Machine-learned estimates follow: all values approximate what the named method would give, and none is a calculation or measurement. Some random noise has been added.

Our ML-r²SCAN+rVV10 estimate of the work of adhesion (energy per area to part the interface into relaxed surfaces, leaving the impurity where the energy is lower) for the rhenium(0001)/molybdenum dioxide (1̄01) (tugarinovite structure) stack with fluorine at a dose of 2.5e14 cm^-2 between the layers (remark: this method has passed no lab check, and failed one on pairs that react) is 2.3 J/m^2.
The association energy (positive if bound) for neutral pair from neutral constituents for Ba on Si's site next to interstitial Ru in zinc-blende SiGe (F-43m, an ordered alloy), according to ML-HSE06 hybrid DFT, is 2.6 eV.
Property: binding energy (positive if they attract) (between neutral defects); system: the Ag_i–Ta_i center in diamond cubic Si (Fd-3m, No. 227); ML-HSE06 hybrid DFT value: about 0.8 eV.
In the ML-HSE06 hybrid DFT description of a Pd–Fe defect pair (Pd$_{i}$–Fe$_{i}$) in zinc-blende gallium(III) antimonide (F-43m), the E$_{bind}$ (positive if bound) for neutral pair from neutral constituents is 0.9 eV.
In the case of interstitial zirconium at the plane of contact between yttrium monotelluride (relaxed from COD 9008769) and silicon(111) (remark: an idealized interface), the energy of segregation (dopant at the optimal interface site minus dopant in the semiconductor) from ML-r2SCAN meta-GGA is -1.49 eV.
For reference, the ML-r2SCAN meta-GGA work of adhesion (energy per area to part the interface into relaxed surfaces, leaving the impurity where the energy is lower) for tungsten(110) on scandium oxide (110) (bixbyite structure) with fluorine at 0.89 monolayer coverage trapped beneath the film (remark: not checked against measurements) is 0.81 J/m^2.
In ML-HSE06 hybrid DFT, the binding energy (positive if they attract) (between neutral defects) associated with C on O's site next to interstitial B in wurtzite ZnO (P63mc) is 4.0 eV.
Turning to lead(001) bonded to TiO2-ended strontium titanate (001) (cubic perovskite structure) with 7.4 atoms/nm² of sulfur in between (remark: this method failed a lab check: a work of adhesion's change between two substrates), the ML-r²SCAN+rVV10 relaxed work of separation (impurity left on the energetically preferred surface) amounts to 0.5 J/m^2.
Note that the ML-r2SCAN meta-GGA work of adhesion (energy per area to part the interface into relaxed surfaces, leaving the impurity where the energy is lower) for platinum(001) on potassium chloride (110) (rock salt structure) with 0.17 ML of carbon between them (remark: not checked against measurements) is about 0.2 J/m^2.
Using ML-HSE06 hybrid DFT, we find that the binding energy (positive if they attract) (between neutral defects) for a vacancy of N next to interstitial Zn in h-BN (P63/mmc) is about 4.6 eV.
The pair binding energy (neutral defects, isolated defects minus complex) that ML-HSE06 hybrid DFT assigns to a defect pair of S replacing N and Cl replacing N in alpha-gallium(III) nitride is 0.4 eV.
What does ML-HSE06 hybrid DFT give for the complex binding energy for neutral defects (> 0 is attractive) of nitrogen substituting for oxygen neighboring a titanium interstitial defect in hafnon (HfSiO₄)? 5.43 eV.
In the ML-r2SCAN meta-GGA description of pentaniobium trisilicide (relaxed from COD 1528784) on SiGe(001) with the Ru_i defect at the interface (remark: an idealized interface), the energy of segregation (dopant at the optimal interface site minus dopant in the semiconductor) is about -3.0 eV.
In this work, the binding energy for neutral pair from neutral constituents (energy released on pairing) for a Ga–Ca defect pair (Ga_Ge–Ca_Ge) in α-germanium at the ML-HSE06 hybrid DFT level is 0.8 eV.
For carbon occupying one Si site placed at the scandium monosilicide (CrB type)-on-SiGe(001) interface (remark: an idealized interface), the segregation energy (energy change on moving the dopant from inside the semiconductor to its most stable interface site) at the ML-r2SCAN meta-GGA level of theory is -1.2 eV.
Property: interstitial detachment energy (cost of moving the added interstitial far from the cluster, all species neutral); system: a cluster of one Sb substituted next to a vacancy in diamond cubic Si (Fd-3m) after capturing one molybdenum atom in an interstitial position; ML-HSE06 hybrid DFT value: about 2.5 eV.
